Q: What does ML-r²SCAN+rVV10 give for SrPd2(111) on a UO2F2(0001) substrate (remark: this method failed a lab check)?
A: The work of separation is 2.16 J/m².

Q: What does ML-r²SCAN+rVV10 give for Pm-3m Fe4N(100) on I41/a SrWO4(001) (remark: this method failed a lab check)?
A: The work of separation is 1.42 J/m².

Task: estimate the ML-r²SCAN+rVV10 result for Mo(110) on a SrS(100) substrate (remark: this method failed a lab check).
Answer: work of separation 1.13 J/m²

Task: estimate the ML-r²SCAN+rVV10 result for Im-3m Li(111) on P63mc CdS(0001)A (remark: this method failed a lab check).
Answer: work of separation 1.79 J/m²

Q: What does ML-r²SCAN+rVV10 give for MgPd(110) on a Ba5Sb4(001) substrate, coincidence cell 2 (remark: this method failed a lab check)?
A: The work of separation is 0.98 J/m².

Task: estimate the ML-r²SCAN+rVV10 result for As2S3(010) on a WC(10-10) substrate (remark: this method failed a lab check).
Answer: work of separation 0.75 J/m²

Task: estimate the ML-r²SCAN+rVV10 result for MgF2(100) on a SeO2(100) substrate (remark: this method failed a lab check).
Answer: work of separation 0.35 J/m²

Q: What does ML-r²SCAN+rVV10 give for Ag2BaGeS4(001) on a monoclinic HfO2(11-1) substrate (remark: this method failed a lab check)?
A: The work of separation is 0.64 J/m².

Task: estimate the ML-r²SCAN+rVV10 result for Rh2O3(100) on a hexagonal MgS(11-20) substrate (remark: this method failed a lab check).
Answer: work of separation 1.83 J/m²

Q: What does ML-r²SCAN+rVV10 give for LiCl(100) on a VIr3(100) substrate (remark: this method failed a lab check)?
A: The work of separation is 1.14 J/m².

Q: What does ML-r²SCAN+rVV10 give for Sb(01-15) on a β-W(100) substrate (remark: this method failed a lab check)?
A: The work of separation is 2.76 J/m².

Q: What does ML-r²SCAN+rVV10 give for Mg2NF(101) on a Si(111) substrate (remark: this method failed a lab check)?
A: The work of separation is 1.58 J/m².

Q: What does ML-r²SCAN+rVV10 give for P-3m1 Sc2C(01-11) on P-3m1 Nd2O2Se(01-11) (remark: this method failed a lab check)?
A: The work of separation is 1.33 J/m².

Q: What does ML-r²SCAN+rVV10 give for Fm-3m NdSe(100) on P6/mmm HfB2(10-11) (remark: this method failed a lab check)?
A: The work of separation is 1.79 J/m².

Q: What does ML-r²SCAN+rVV10 give for AgAlO2(10-10) on an Al2TiO5(010) substrate (remark: this method failed a lab check)?
A: The work of separation is 0.79 J/m².

Q: What does ML-r²SCAN+rVV10 give for P-3m1 CaMg2Sb2(0001) on Pmn21 Cu2MgSiSe4(110) (remark: this method failed a lab check)?
A: The work of separation is 0.58 J/m².

Q: What does ML-r²SCAN+rVV10 give for Cu(110) on a TiRe(110) substrate (remark: this method failed a lab check)?
A: The work of separation is 3.93 J/m².

Q: What does ML-r²SCAN+rVV10 give for CaGeN2(110) on an YCuO2(10-10) substrate (remark: this method failed a lab check)?
A: The work of separation is 1.36 J/m².

Q: What does ML-r²SCAN+rVV10 give for Pm-3n W(111) on P21/c ZnAs2(100) (remark: this method failed a lab check)?
A: The work of separation is 3.13 J/m².

Task: estimate the ML-r²SCAN+rVV10 result for IrP3(110) on a SrZrN2(10-14) substrate (remark: this method failed a lab check).
Answer: work of separation 1.63 J/m²

Task: estimate the ML-r²SCAN+rVV10 result for PbF2(110) on a Si(100) substrate (remark: this method failed a lab check).
Answer: work of separation 1.25 J/m²

Task: estimate the ML-r²SCAN+rVV10 result for Fm-3m LaTe(100) on Pmc21 AlInN2(100) [wurtzite (11-20)] (remark: this method failed a lab check).
Answer: work of separation 1.64 J/m²

Task: estimate the ML-r²SCAN+rVV10 result for Cu(111) on a BaO(100) substrate (remark: this method failed a lab check).
Answer: work of separation 0.78 J/m²

Q: What does ML-r²SCAN+rVV10 give for Fm-3m PbSe(100) on I41/amd Mg2NF(001) (remark: this method failed a lab check)?
A: The work of separation is 0.74 J/m².